Learned estimates of DFT results for known or invented materials (not calculations)

Compound, Symmetry, Theory, r2SCAN-calculated ε_inf
CsKRuF6, C2/m, ML-DFT-r2SCAN, 2.3